Approximate values: calculated results with some random noise added.

The value we adopt for the approximate HSE06 hybrid DFT pairing energy (neutral defects, energy cost of separating the pair) of Al on Si's site next to Si on Hf's site in HfSiO4 (I41/amd) (remark: Al_Si–Si_Hf can rearrange into a lower defect) is 0.84 eV.
At the approximate HSE06 hybrid DFT level, the pairing energy (neutral defects, energy cost of separating the pair) for an interstitial H atom paired with a Si-on-Ga substitution (Hᵢ–Si_Ga) in InGaZnO₄ (P2/m, an ordered alloy) is about -0.41 eV.
Density functional theory with approximate HSE06 hybrid DFT puts the pairing energy (neutral defects, energy cost of separating the pair) for Ti on In's site next to Zn on In's site in bixbyite In2O3 (Ia-3) at 2.06 eV.
What does approximate HSE06 hybrid DFT give for the pairing energy (neutral defects, energy cost of separating the pair) of Nb on Mo's site next to P on S's site in 2H-MoS2 (P63/mmc)? about -0.14 eV.
With exchange and correlation described by approximate HSE06 hybrid DFT, the pairing energy (neutral defects, energy cost of separating the pair) for a Nb-on-W substitution paired with a N-on-S substitution (NbW–NS) in 2H-WS₂ is about 0.23 eV.
Estimated pairing energy (neutral defects, energy cost of separating the pair) for an interstitial O atom paired with a P substitutional (Oᵢ–P_Si) in diamond cubic Si (approximate HSE06 hybrid DFT): about 0.03 eV.
[approximate HSE06 hybrid DFT] The pairing energy (neutral defects, energy cost of separating the pair) for an interstitial H atom paired with a Ga substitutional (Hᵢ–Ga_Si) in c-Si is 1.6 eV.
